1. amorphous B37Mo32W22Si9: ML-r2SCAN (remark: a learned potential made the glass) CN_avg 11
2. melt-quenched amorphous Se44Te29Ge27: ML-r2SCAN+rVV10 (remark: a learned potential made the glass) CN_avg 3
3. melt-quenched amorphous Te51Ta32As11Sb6: ML-r2SCAN+rVV10 (remark: a learned potential made the glass) CN_avg 5
4. a-Y86B11C3: ML-r2SCAN (remark: a learned potential made the glass) CN_avg 11
5. amorphous Ge19As27Se38S16: ML-r2SCAN+rVV10 (remark: a learned potential made the glass) CN_avg 3
6. amorphous Zn26S74: ML-r2SCAN+rVV10 (remark: a learned potential made the glass) CN_avg 3
7. a-Fe89P6B5: ML-r2SCAN (remark: a learned potential made the glass) CN_avg 12
8. melt-quenched amorphous Ni40Si29B19Al12: ML-r2SCAN (remark: a learned potential made the glass) CN_avg 10
9. melt-quenched amorphous C43Hf33B18Si6: ML-r2SCAN (remark: a learned potential made the glass) CN_avg 8
10. melt-quenched amorphous As40Se36Ge24: ML-r2SCAN+rVV10 (remark: a learned potential made the glass) CN_avg 3
11. melt-quenched amorphous Se54Al31Y15: ML-r2SCAN+rVV10 (remark: a learned potential made the glass) CN_avg 5
12. amorphous B36Lu49N15 at 2.195 g/cm³: ML-r2SCAN+rVV10 (remark: a learned potential made the glass; the potential biases the coordination) CN_avg 6
13. a-Fe74P15Ta11: ML-r2SCAN (remark: a learned potential made the glass) CN_avg 12
14. amorphous Co55P13B16Mo16: ML-r2SCAN (remark: a learned potential made the glass) CN_avg 12
15. melt-quenched amorphous Fe51P41B8: ML-r2SCAN (remark: a learned potential made the glass) CN_avg 9
16. melt-quenched amorphous Te79Ge12As9: ML-r2SCAN+rVV10 (remark: a learned potential made the glass) CN_avg 2
17. a-Co57P23Cr13Ta7: ML-r2SCAN (remark: a learned potential made the glass) CN_avg 12
18. melt-quenched amorphous Al64H26As10 (2.583 g/cm3): ML-r2SCAN+rVV10 (remark: a learned potential made the glass; the potential biases the coordination) CN_avg 5
19. melt-quenched amorphous Se64As28Ge4In4: ML-r2SCAN+rVV10 (remark: a learned potential made the glass) CN_avg 2
20. a-Co62B22Ge16: ML-r2SCAN (remark: a learned potential made the glass) CN_avg 12
21. a-Fe81Si19: ML-r2SCAN (remark: a learned potential made the glass) CN_avg 13
22. a-Fe74Y26: ML-r2SCAN (remark: a learned potential made the glass) CN_avg 12
23. a-Ni64Cu28Ta8: ML-r2SCAN (remark: a learned potential made the glass) CN_avg 12
24. melt-quenched amorphous Ga62Te28Ge10: ML-r2SCAN+rVV10 (remark: a learned potential made the glass) CN_avg 4